Surrogate-model predictions

ML-r²SCAN gives C migration by the vacancy mechanism in ZnTe (space group F-43m) (zinc-blende, on Te's site, paired with a vacancy of Te, charge -2) a migration barrier of 2.08 eV.
surrogate HSE predicts that a substitutional barium dopant complexed with carbon in an interstitial position (Ba<sub>Si</sub>–C<sub>i</sub>) in Si (remark: shallow levels aren't counted) has a donor level (+1/0) above E<sub>v</sub> of 0.39 eV.